* inverse spinel nickel aluminum oxide in #91: ML-r2SCAN+U and HSE06 largest thickness coupling k2 0.02 %